Estimates for ideal, clean interfaces

ML-r2SCAN+rVV10 run on Cu(111)/RuB2(210) interface (remark: this method has passed no lab check, and failed one on pairs that react) finished: work of separation (WoS) = 3.05 J/m^2
ML-r2SCAN+rVV10 run on ZrRh3(100) (Pm-3m) grown on MgF2(100) (P42/mnm) (remark: this method failed a lab check: work of separation) finished: work of interfacial separation = 0.75 J/m^2
ML-r2SCAN+rVV10 run on NaF(100) (Fm-3m) grown on RbIO3(11-20) (R3m) finished: work of interfacial separation = 0.34 J/m^2
ML-r2SCAN+rVV10 run on Nb3Te4(10-10) (P63/m) grown on GeS(001) (Pnma) (remark: this method failed a lab check: work of separation) finished: work of interfacial separation = 0.9 J/m^2
ML-r2SCAN+rVV10 run on BeS(110) (F-43m) grown on HfZrO4(001) (P21) [ferroelectric hafnia (100)] finished: work of interfacial separation = 0.9 J/m^2
ML-r2SCAN+rVV10 run on YRh2(111) (Fd-3m) grown on ThN(111) (Fm-3m) finished: work of interfacial separation = 3.03 J/m^2
ML-r2SCAN+rVV10 run on I-42m Cu2ZnGeSe4(101) on R-3 ScCl3(0001) finished: work of interfacial separation = 0.15 J/m^2
ML-r2SCAN+rVV10 run on Co2MnGe(110) (Fm-3m) grown on CoGe2(111) (Cmce) finished: work of interfacial separation = 2.96 J/m^2
ML-r2SCAN+rVV10 run on Pm-3m PrCd(100) on Cmc21 HfGeTe4(010) (remark: this method failed a lab check: work of separation) finished: work of interfacial separation = 1.85 J/m^2
ML-r2SCAN+rVV10 run on P63/mmc Co(0001) on C2/c ZnSiO3(110) (remark: this method failed a lab check: work of separation) finished: work of interfacial separation = 1.33 J/m^2
ML-r2SCAN+rVV10 run on LaCuO3(11-20) (R-3c) grown on TiH2(112) (I4/mmm) finished: work of interfacial separation = 4.35 J/m^2
ML-r2SCAN+rVV10 run on KH(100) (Fm-3m) grown on KI(100) (Fm-3m) finished: work of interfacial separation = 0.19 J/m^2
ML-r2SCAN+rVV10 run on Pt(110) (Fm-3m) grown on Ni3Si(110) (Pm-3m) finished: work of interfacial separation = 5.03 J/m^2
ML-r2SCAN+rVV10 run on Rh(100) (Fm-3m) grown on NbAu2(10-11) (P6/mmm) finished: work of interfacial separation = 4.6 J/m^2
ML-r2SCAN+rVV10 run on WN(0001) (P-6m2) grown on YNbO4(22-1) (C2/c) (remark: this method failed a lab check: work of separation) finished: work of interfacial separation = 2.06 J/m^2
ML-r2SCAN+rVV10 run on Au(001)/LaGaO3(010) interface (remark: this method failed a lab check: a work of adhesion's change between two substrates) finished: work of separation (WoS) = 1.5 J/m^2